CaSiO3 (P-1), Mg on Ca's site
functional: ML-DD-RSH-CAM
remark: further charges may be stable
(0/−) acceptor level above the valence band: 7.83 eV

CsY$_{3}$Br$_{10}$ (No. 225), oxygen substitutional on bromine ($\mathrm{O_{Br}}$)
functional: ML-HSE06
remark: further charges may be stable
(0/−) acceptor level above the valence band: 1.20 eV

TiWO5 (Pnma), N on O's site
functional: ML-HSE06
remark: further charges may be stable
(0/−) acceptor level above the valence band: 1.54 eV

mullite-type Bi$_{2}$Al$_{4}$O$_{9}$, cobalt substitutional on aluminum ($\mathrm{Co_{Al}}$)
functional: ML-HSE06
remark: further charges may be stable
(0/−) acceptor level above the valence band: 2.14 eV

BaAgScSe3 (P21/m), F on Se's site
functional: ML-DD-RSH-CAM
remark: further charges may be stable
(0/−) acceptor level above the valence band: 1.75 eV

Bi$_{2}$O$_{3}$ (No. 56), gallium substitutional on bismuth ($\mathrm{Ga_{Bi}}$)
functional: ML-r2SCAN with HSE06 band edges
remark: further charges may be stable
(0/−) acceptor level above the valence band: 2.75 eV

KAuF4 (C2/c), S on F's site
functional: ML-HSE06
remark: further charges may be stable
(0/−) acceptor level above the valence band: 3.37 eV

In2SnS4 (Pnma), N on S's site
functional: ML-HSE06
remark: further charges may be stable
(0/−) acceptor level above the valence band: 0.14 eV

Zn3SeS2 (Cc), S vacancy
functional: ML-DD-RSH-CAM
remark: further charges may be stable
(0/−) acceptor level above the valence band: 3.06 eV

Ga$_{2}$SiSe (No. 122), magnesium substitutional on gallium ($\mathrm{Mg_{Ga}}$)
functional: ML-HSE06
remark: further charges may be stable
(0/−) acceptor level above the valence band: 0.55 eV

MgZn$_{4}$Te$_{5}$ (No. 5), tellurium-on-zinc antisite ($\mathrm{Te_{Zn}}$)
functional: ML-HSE06
remark: further charges may be stable
(0/−) acceptor level above the valence band: 1.48 eV

TiSn$_{7}$O$_{16}$ (No. 71), vanadium substitutional on titanium
functional: ML-r2SCAN with HSE06 band edges
remark: further charges may be stable
(0/−) acceptor level above the valence band: 2.96 eV

CaY$_{2}$ZrO$_{6}$ (No. 146), zirconium vacancy ($\mathrm{V_{Zr}}$)
functional: ML-r2SCAN with HSE06 band edges
remark: further charges may be stable
(0/−) acceptor level above the valence band: 1.68 eV

Ca$_{3}$Si$_{8}$P$_{14}$ (No. 14), oxygen substitutional on phosphorus ($\mathrm{O_{P}}$)
functional: ML-r2SCAN with HSE06 band edges
remark: further charges may be stable
(0/−) acceptor level above the valence band: 1.12 eV

K$_{2}$MgZnTe$_{2}$Se$_{6}$ (No. 11), tellurium-on-zinc antisite ($\mathrm{Te_{Zn}}$)
functional: ML-r2SCAN+rVV10 with HSE06 band edges
remark: further charges may be stable
(0/−) acceptor level above the valence band: 1.03 eV

RbAg$_{2}$VS$_{4}$ (No. 40), nitrogen substitutional on sulfur ($\mathrm{N_{S}}$)
functional: ML-HSE06
remark: further charges may be stable
(0/−) acceptor level above the valence band: 0.54 eV